compound & space group & theory & elastic stiffness C44 [GPa] \\
\hline
hexagonal AuPt$_{6}$MoNi$_{6}$Nb$_{4}$ & P6/mmm & ML-DFT (r2SCAN) & 83 \\
BiGaSbO6 & P-31c & ML-DFT (r2SCAN) & 88 \\
intermetallic Sc$_{2}$Ti$_{2}$Al$_{17}$Bi & Cmmm & ML-DFT (r2SCAN) & 64 \\
triclinic Pb$_{7}$Cu$_{9}$Se$_{14}$S & P1 & ML-DFT (r2SCAN) & 18 \\
CsBe2ScF8 & R-3 & ML-DFT (r2SCAN) & 15 \\
monoclinic Rh$_{6}$YSc & C2 & ML-DFT (r2SCAN) & 79 \\
orthorhombic Zn$_{2}$Mo & Cmcm & ML-DFT (r2SCAN) & 86 \\
Ca8MgPd2 & C2/m & ML-DFT (r2SCAN) & 13 \\
Hf3Ru2Pd & P4/mmm & ML-DFT (r2SCAN) & 64 \\
TiNbAl4 & F-43m & ML-DFT (r2SCAN) & 106 \\
Zr2SiGeAu2 & Pnma & ML-DFT (r2SCAN) & 71 \\
hexagonal Sn$_{2}$In$_{3}$AuSr$_{3}$ & P$\bar{6}$2m & ML-DFT (r2SCAN) & 40 \\